Surrogate-model predictions

1. fcc Rh(111)/rhombohedral RbHoSe2(11-20) interface: ML-predicted r2SCAN+rVV10 (remark: this method failed a lab check: work of separation) work of separation 1.75 J/m²
2. orthorhombic PtSi(101)/hexagonal VP(10-10) interface: ML-predicted r2SCAN+rVV10 work of separation 1.98 J/m²
3. tetragonal SrCu2O2(100)/monoclinic AlGa3N4(010) [wurtzite (11-20)] interface: ML-predicted r2SCAN+rVV10 work of separation 2.09 J/m²
4. Pm-3m HoTl(100) on I41/a CaMoO4(001): ML-predicted r2SCAN+rVV10 (remark: this method failed a lab check: work of separation) work of separation 2.86 J/m²